Neural-network predictions for known or invented materials:

Within ML-r²SCAN+rVV10, cesium zirconium niobium chloride (CsZrNb$_{6}$Cl$_{18}$) in R3, no. 146 is found to have an estimated energy gap of 0.65 eV.

Sr$_{3}$In intermetallic in P6$_{3}$/mmc, no. 194 was studied in ML-DFT (PBEsol), where its estimated energy gap equals 0.00 eV.

Sr$_{3}$YAl$_{6}$Co$_{3}$Pd in R3m, no. 160 was studied in ML-DFT (r2SCAN), where its estimated energy gap equals 0.00 eV.

sodium lithium plutonium sulfide (NaLiPuS$_{3}$) in P2$_{1}$/m, no. 11 was studied in ML-r²SCANh, where its estimated energy gap equals 1.33 eV.

Within ML-DFT (r2SCAN), Mg$_{4}$PdAg$_{2}$Au intermetallic in R-3m, no. 166 is found to have an estimated energy gap of 0.00 eV.

Within ML-DFT (r2SCAN), Ta$_{3}$V$_{4}$Fe$_{2}$ intermetallic in P-1, no. 2 is found to have an estimated energy gap of 0.00 eV.

Within ML-DFT (r2SCAN), MnCo$_{4}$Ga intermetallic in P3m1, no. 156 is found to have an estimated energy gap of 0.00 eV.

lithium silver uranium bromide (Li$_{2}$AgUBr$_{8}$) in P-1, no. 2 was studied in ML-r²SCAN+U+rVV10, where its estimated energy gap equals 0.79 eV.

Within ML-r²SCAN+U+rVV10, Y4SnTe3 in I4/mmm is found to have an estimated energy gap of 0.00 eV.

Within ML-DFT (r2SCAN), Pb2As2O7 in Cm is found to have an estimated energy gap of 3.19 eV.

Within ML-r²SCAN+rVV10, Y$_{6}$Sb$_{3}$FSe$_{2}$ in C2/m, no. 12 is found to have an estimated energy gap of 0.00 eV.

BaSrLa$_{6}$Se$_{6}$O$_{8}$ in P4/mmm, no. 123 was studied in ML-DFT (r2SCAN), where its estimated energy gap equals 1.29 eV.

Within ML-DFT (r2SCAN), lithium titanium niobium oxide (LiTiNbO$_{5}$) in Pmn2$_{1}$, no. 31 is found to have an estimated energy gap of 3.19 eV.

Within ML-DFT (r2SCAN), Pd$_{3}$AgAu$_{5}$ intermetallic in P31m, no. 157 is found to have an estimated energy gap of 0.00 eV.

Ba$_{2}$Sr$_{2}$HfInGa in Cm, no. 8 was studied in ML-r²SCAN+rVV10, where its estimated energy gap equals 0.00 eV.

Within ML-DFT (r2SCAN), Ra$_{2}$PaSbO$_{6}$ in R-3m, no. 166 is found to have an estimated energy gap of 2.39 eV.

BaZn$_{3}$Cu$_{5}$Ni$_{3}$Ir in R3m, no. 160 was studied in ML-DFT (r2SCAN), where its estimated energy gap equals 0.00 eV.

Within ML-DFT (r2SCAN), scandium hafnium nitride (ScHf$_{4}$N$_{5}$) in Pm, no. 6 is found to have an estimated energy gap of 0.00 eV.

Within ML-DFT (r2SCAN), Sc3Ni4Ge4 in Immm is found to have an estimated energy gap of 0.00 eV.

barium calcium antimonide (Ba$_{2}$Ca$_{3}$Sb$_{3}$) in P6$_{3}$/mcm, no. 193 was studied in ML-r²SCAN+rVV10, where its estimated energy gap equals 0.00 eV.

SnTcF6 in R-3 was studied in ML-DFT (r2SCAN), where its estimated energy gap equals 2.45 eV.

Fe4AuPt in Cmmm was studied in ML-DFT (r2SCAN), where its estimated energy gap equals 0.00 eV.

Al$_{4}$SiWN$_{8}$ in I-42d, no. 122 was studied in ML-DFT (r2SCAN), where its estimated energy gap equals 0.55 eV.

InGeTaO$_{6}$ in C2/c, no. 15 was studied in ML-DFT (r2SCAN), where its estimated energy gap equals 3.32 eV.